Every entry in this file is a machine-learned estimate of what the listed functional would return, not a calculated or measured result. Some random noise has been added.

Modelling a substitutional Sn atom at an interface site in the Mo3Si/SiGe(110) stack (remark: an idealized interface) with ML-r2SCAN, one finds that the dopant segregation energy (positive if the dopant prefers the semiconductor interior to every interface site) is -0.2 eV.
ML-r2SCAN | a single Ge atom replacing Si at an interface site in the Pb/Si(110) stack (remark: an idealized interface) | bulk-to-interface segregation energy | -0.25 eV
Within ML-r2SCAN, the segregation energy (energy change on moving the dopant from inside the semiconductor to its most stable interface site) for one B atom in an interstitial position at the ZrNi2Ga/Ge(110) interface (remark: an idealized interface) comes to -4.0 eV.
For the segregation energy (minimum dopant energy over interface sites minus its energy within the semiconductor) of one Zr atom in an interstitial position at the buried interface of YCu2-covered SiGe(001) (remark: an idealized interface), ML-r2SCAN yields -2.8 eV.
For the Nb3Rh (relaxed from COD 1538197)/Si(110) interface with Bi at a site normally held by Si (remark: an idealized interface), ML-r2SCAN gives the segregation energy (final minus initial energy as the dopant leaves the semiconductor interior for the best interface site) as -1.2 eV.
Property: segregation energy per atom (most stable interface position minus a position inside the semiconductor); system: Fe at an interstitial site at the buried interface of Sr-covered Ge(001) (remark: an idealized interface); ML-r2SCAN value: -2.13 eV.
Turning to an interface between GdSi2 and Si(110) containing substitutional Be (remark: an idealized interface), the ML-r2SCAN interfacial segregation energy (energy at the preferred interface site, taking the semiconductor interior as zero) amounts to -1.80 eV.
For one Si atom in place of a host Ge atom at the Ca5Si3 (relaxed from COD 1525743)/Ge(111) interface (remark: an idealized interface), ML-r2SCAN gives the energy of segregation (dopant at the optimal interface site minus dopant in the semiconductor) as 0.2 eV.
The ML-r2SCAN number for the dopant segregation energy (positive if the dopant prefers the semiconductor interior to every interface site) of an interface between Nb3Au2 and Ge(111) containing interstitial N (remark: an idealized interface) is -4.8 eV.
Estimated interfacial segregation energy (energy at the preferred interface site, taking the semiconductor interior as zero) for YH2 (relaxed from COD 9009050) on Si(001) with a single C atom replacing Si at the interface (remark: an idealized interface) (ML-r2SCAN): 0.1 eV.
For reference, the ML-r2SCAN solute segregation energy (energy with the dopant at its preferred interface site less that with it in the semiconductor) for As substituting for Si at the Sc2Pt/Si(001) interface (remark: an idealized interface) is -0.51 eV.
In this work, the interface segregation energy (lowest-energy interface site minus semiconductor bulk site) for the Ga-on-Si substitution at the boundary between SiGe(001) and a film of Rh2Ge (remark: an idealized interface) at the ML-r2SCAN level is -0.4 eV.
For the minimum segregation energy (interface minus semiconductor interior, at the most favourable site) for a single C atom replacing Si at the interface that Si(110) forms with TiN (remark: an idealized interface), the ML-r2SCAN value is about -1.2 eV.
Density functional theory with ML-r2SCAN puts the segregation energy (energy change on moving the dopant from inside the semiconductor to its most stable interface site) for a single Ru interstitial at the RhGe/Ge(001) interface (remark: an idealized interface) at about -2.8 eV.
For a system consisting of a single Pd interstitial at the interface of Si(110) with an overlayer of YZn3 (relaxed from COD 2106397) (remark: an idealized interface), the ML-r2SCAN minimum segregation energy (interface minus semiconductor interior, at the most favourable site) is -1.82 eV.
Method: ML-r2SCAN; property: best-site segregation energy (interface minus semiconductor interior); structure: interstitial Co where Hf5Si3 meets Ge(110) (remark: an idealized interface); value: about -2.9 eV.
The value we adopt for the ML-r2SCAN dopant segregation energy (best interface site relative to the semiconductor interior, negative if the interface is preferred) of a substitutional Sn atom at the interface of NiSi on SiGe(110) (remark: an idealized interface) is -0.6 eV.
The ML-r2SCAN number for the minimum segregation energy (interface minus semiconductor interior, at the most favourable site) of the Ni_i defect at the TiSi (FeB type)/SiGe(110) interface (remark: an idealized interface) is about -2.2 eV.
